ML estimates for materials that may not exist (not first-principles results)

hexagonal Nb₂Sr₄O₉ [P6₃/m], vanadium-on-Nb substitution, under the most favorable growth conditions for the defect; ML-r2SCAN with HSE06 band edges (remark: further charges may be stable); formation energy (charge -1, Fermi level at VBM): 4.12 eV
Mo2Rh4Ni3 [P-1]; ML-DFT (r2SCAN); width of the hyperbolic region: 0.000 eV
trigonal Nb₂Y₆K₂Te₂O₁₉ [P-3m1]; ML-hybrid DFT (HSE06); optical index n: 1.97
tetragonal Hf₂Si [P4/nmm]; ML-DFT (r2SCAN); lowest-energy plasmon: 18.2 eV
rhombohedral Co₆Sc₄B₅P₅Se₃₀ [R3]; ML-r2SCAN+rVV10; site magnetic moment (max.): 2.00 μ_B
trigonal NiSiTeO₆ [P-31c]; ML-r2SCAN+U; Weiss temperature: -22 K
monoclinic ZrRhMnO₅ [P2₁]; ML-r2SCAN+U; site magnetic moment (max.): 3.45 μ_B
monoclinic WSr₂O₄S [C2]; ML-DFT (r2SCAN); phonon cutoff frequency: 922 cm^-1